Surrogate-model predictions

With ML-HSE06, we obtain for a defect pair of a substitutional Ta impurity at the Hf site and a substitutional Nb impurity at the Hf site (TaHf–NbHf) in monoclinic HfO2 a complex binding energy (isolated defects minus complex) for neutral pair from neutral constituents of 0.37 eV.